| Formula | Space group | System | Method | Remark | Result |
|---|---|---|---|---|---|
| TiAl(101) on Nb2O5(110) (B-type pentoxide structure) | - | - | ML-r²SCAN+rVV10 with HSE06 band edges | - | electron Schottky barrier 0.30 eV |
| Bi<sub>2</sub>O<sub>5</sub>Sr<sub>2</sub> | #11 | fluorine dopant on an oxygen site | ML-r²SCAN with HSE06 band edges | further charges may be stable | acceptor ionization energy (0/-) 2.87 eV |